These calculated values have been blurred a little, so none is exact

{"formula": "gallium nitride (GaN)", "case": "Ca(Ga)–C(Ga)", "xc": "approximate HSE06 hybrid DFT", "E_bind (C(Ga)^• + Ca(Ga)′ -> (C(Ga)-Ca(Ga))^×, isolated defects minus complex) [eV]": 1.59}
{"formula": "ferroelectric orthorhombic hafnia", "case": "Ta(Hf)–C(O)", "xc": "approximate HSE06 hybrid DFT", "remark": "some electrons of C_O–Ta_Hf(-7) may be the host's own; C_O–Ta_Hf(-7) may not be converged; some electrons of Ta_Hf(-5) may be the host's own; Ta_Hf(-5) may not be converged", "E_bind (C(O)′′ + Ta(Hf)′′′′′ -> (C(O)-Ta(Hf))′′′′′′′, isolated defects minus complex) [eV]": -0.9}